Estimates for ideal, clean interfaces

With ML-predicted r2SCAN+rVV10, we obtain for hexagonal niobium disilicide (10-10) grown on tetragonal copper dialuminide (101) a separation work of 2.94 J/m².
Calculations on hexagonal tungsten carbide (11-20) grown on NaCl-type sodium iodide (100) with ML-predicted r2SCAN+rVV10 (remark: this method failed a lab check: work of separation) yield a separation work of 0.62 J/m².
With ML-predicted r2SCAN+rVV10, we obtain for cubic lead selenide (110) grown on cubic beryllium sulfide (110) a separation work of 0.35 J/m².
With ML-predicted r2SCAN+rVV10, we obtain for cubic FeNi₃(111) grown on B2 NdZn(111) a separation work of 3.4 J/m².
With ML-predicted r2SCAN+rVV10, we obtain for cubic cadmium fluoride (111) grown on cubic gallium nitride (110) a separation work of 1.58 J/m².
Calculations on Pm-3m SmRh(110) on I4/mcm W5Si3(101) with ML-predicted r2SCAN+rVV10 yield a separation work of 3.6 J/m².
Calculations on tetragonal BaCu₂O₂(100) grown on trigonal MgBe₂N₂(0001) with ML-predicted r2SCAN+rVV10 yield a separation work of 0.96 J/m².
Calculations on orthorhombic cesium peroxide (010) grown on monoclinic copper germanium sulfide (010) with ML-predicted r2SCAN+rVV10 yield a separation work of 0.56 J/m².
Calculations on I4/mmm Gd2BiO2(101) on Fm-3m Ir(100) with ML-predicted r2SCAN+rVV10 yield a separation work of 2.73 J/m².
With ML-predicted r2SCAN+rVV10, we obtain for rhombohedral molybdenum disulfide (0001) grown on rhombohedral lanthanum aluminate (0001) a separation work of 0.38 J/m².
With ML-predicted r2SCAN+rVV10, we obtain for F-43m BeS(110) on Fm-3m K2PtCl6(110) a separation work of 0.37 J/m².
With ML-predicted r2SCAN+rVV10, we obtain for I4/mmm In(110) on Pm-3m LuPd(100) a separation work of 2.62 J/m².
Calculations on orthorhombic platinum monogermanide (011) grown on monoclinic AlGa₃N₄(010) [wurtzite (11-20)] with ML-predicted r2SCAN+rVV10 (remark: this method failed a lab check: work of separation) yield a separation work of 1.78 J/m².
Calculations on anti-ThCr2Si2-type Gd₂BiO₂(103) grown on B2 NdCd(110) with ML-predicted r2SCAN+rVV10 yield a separation work of 1.53 J/m².
With ML-predicted r2SCAN+rVV10, we obtain for Fm-3m YPo(100) on I4/mcm Mo2B(001) a separation work of 2.12 J/m².
Calculations on orthorhombic barium zinc fluoride (010) grown on 4H-CdBr₂(0001) with ML-predicted r2SCAN+rVV10 yield a separation work of 0.21 J/m².